{"formula": "rhombohedral MgZn3Au2(0001)", "sg": "R32", "xc": "ML-DFT (r2SCAN)", "γ_surf [J m⁻²]": 0.88}
{"formula": "tetragonal BaSrTi2O6(100) [perovskite (110)] on a NiAs-type RhTe(10-10) substrate", "xc": "ML-r2SCAN+rVV10", "remark": "this method failed a lab check", "ideal work of separation (W_sep) [J m⁻²]": 0.46}
{"formula": "tetragonal barium molybdate(VI)", "sg": "I41/a", "xc": "ML-DFT (r2SCAN)", "conduction-band effective mass [m₀]": 2.9}
{"formula": "orthorhombic La2Au3Fe", "sg": "Fmmm", "case": "neutral iron monovacancy, iron chemical potential at its upper limit", "xc": "ML-DFT (r2SCAN)", "formation energy E_f [eV]": 0.22}
{"formula": "orthorhombic HfTiGe4", "sg": "Amm2", "xc": "ML-DFT (r2SCAN)", "formation energy [eV per atom]": -0.44}
{"formula": "monoclinic C2Se4O6F4", "sg": "P21/c", "xc": "ML-hybrid DFT (HSE06)", "estimated band gap [eV]": 4.14}
{"formula": "triclinic Ag2BeHfO4", "sg": "P-1", "xc": "ML-HSE06 with spin-orbit coupling where it matters", "conduction-band effective mass [m₀]": 0.56}
{"formula": "amorphous Si33Ge23Te44", "xc": "ML-r2SCAN+rVV10", "remark": "a learned potential made the glass", "Young's modulus [GPa]": 33.9}
{"formula": "hexagonal Sr3Ta6Si4O26", "sg": "P-62m", "case": "tungsten-for-tantalum substitution", "xc": "ML-r2SCAN with HSE06 band edges", "remark": "further charges may be stable", "trap level Et − Ev (0/-) [eV]": 4.30}
{"formula": "CaCo2ZnGe2", "sg": "P-3m1", "xc": "ML-DFT (r2SCAN)", "intraband plasma frequency [eV]": 3.50}
{"formula": "tetragonal La8Pd5Pt(103)", "sg": "I-4", "xc": "ML-DFT (r2SCAN)", "work function φ [eV]": 2.79}
{"formula": "CuNi14FeTh16N32", "sg": "Cm", "case": "neutral N vacancy, N-rich", "xc": "ML-DFT (r2SCAN)", "formation energy E_f [eV]": 0.35}